Values estimated by a neural network for materials that may not exist (not simulated directly)

Calculations on a film of Rh (111) on antifluorite-structured Na₂O (111) with ML-r2SCAN+rVV10 with HSE06 band edges yield a Schottky barrier height for electrons of 2.58 eV.